According to ML-r2SCAN with HSE06's shift, amorphous La51Y25Hf24 oxide (remark: a learned potential made the glass; this method failed a lab check) has an estimated Tauc gap of 5.26 eV.

At the ML-r2SCAN with HSE06's shift level, amorphous Ta64Al31Mg5 oxide (remark: a learned potential made the glass; this method failed a lab check) shows an estimated Tauc gap of 4.83 eV.

According to ML-r2SCAN with HSE06's shift, amorphous Ge29Se41S30 (remark: a learned potential made the glass; this method failed a lab check) has an estimated Tauc gap of 1.89 eV.

At the ML-r2SCAN with HSE06's shift level, amorphous Si49Bi32Y15Al4 oxide (remark: a learned potential made the glass; this method failed a lab check) shows an estimated Tauc gap of 4.33 eV.

According to ML-r2SCAN with HSE06's shift, amorphous zirconium zinc oxide (Zn/(Zr+Zn) = 0.29) (remark: a learned potential made the glass; this method failed a lab check) has an estimated Tauc gap of 5.01 eV.

At the ML-r2SCAN with HSE06's shift level, amorphous SiYON (33.4 at.% Si, 5.9 at.% Y, 31 at.% O and 29.8 at.% N) (remark: a learned potential made the glass; this method failed a lab check) shows an estimated Tauc gap of 4.80 eV.

According to ML-r2SCAN with HSE06's shift, amorphous scandium silicon oxide (Si/(Sc+Si) = 0.4) (remark: a learned potential made the glass; this method failed a lab check) has an estimated Tauc gap of 5.86 eV.

At the ML-r2SCAN with HSE06's shift level, amorphous Zr89Al11 oxynitride with 40% N (remark: a learned potential made the glass; this method failed a lab check) shows an estimated Tauc gap of 3.23 eV.

According to ML-r2SCAN with HSE06's shift, amorphous zirconium hafnium boron oxide (Hf/(Zr+Hf+B) = 0.32, B/(Zr+Hf+B) = 0.1) (remark: a learned potential made the glass; this method failed a lab check) has an estimated Tauc gap of 5.17 eV.

At the ML-r2SCAN with HSE06's shift level, amorphous silicon lutetium oxide (Si0.92Lu0.08O1.96) (remark: a learned potential made the glass; this method failed a lab check) shows an estimated Tauc gap of 7.05 eV.

At the ML-r2SCAN with HSE06's shift level, amorphous titanium lanthanum zirconium oxide (La/(Ti+La+Zr) = 0.36, Zr/(Ti+La+Zr) = 0.27) (remark: a learned potential made the glass; this method failed a lab check) shows an estimated Tauc gap of 4.53 eV.

According to ML-r2SCAN with HSE06's shift, amorphous Lu-doped Al2O3 (13 cation % Lu) (remark: a learned potential made the glass; this method failed a lab check) has an estimated Tauc gap of 5.66 eV.